Surrogate-model predictions

Within ML-r2SCAN, the -1 state of interstitial F in TiO2 in I41/amd (anatase) is found to have an activation energy for migration of 0.56 eV.